According to ML-r2SCAN+rVV10, non-crystalline aluminum gallium oxynitride (Al0.56Ga0.44ON0.333) (remark: a learned potential made the glass) has a formation energy of -2.22 eV/atom. According to ML-r2SCAN+rVV10, non-crystalline Hf0.96P0.04Ox (remark: a learned potential made the glass) has a formation energy of -3.68 eV/atom. At the ML-r2SCAN level, a-Co0.57Fe0.18Ni0.14Hf0.11 (remark: a learned potential made the glass) shows a formation energy of -0.02 eV/atom. According to ML-r2SCAN+rVV10, non-crystalline S0.45Ge0.27Ga0.17Sb0.11 (remark: a learned potential made the glass) has a formation energy of -0.30 eV/atom. According to ML-r2SCAN+rVV10, non-crystalline N0.63B0.37 (mass density 3.486 g cm⁻³) (remark: a learned potential made the glass) has a formation energy of -0.60 eV/atom. At the ML-r2SCAN+rVV10 level, non-crystalline Al0.55Nb0.45O1.95 (remark: a learned potential made the glass) shows a formation energy of -3.02 eV/atom. According to ML-r2SCAN+rVV10, non-crystalline S0.73Ge0.14Sb0.13 (remark: a learned potential made the glass) has a formation energy of -0.14 eV/atom. At the ML-r2SCAN+rVV10 level, amorphous As32Ag17S51 (remark: a learned potential made the glass) shows a formation energy of -0.06 eV/atom.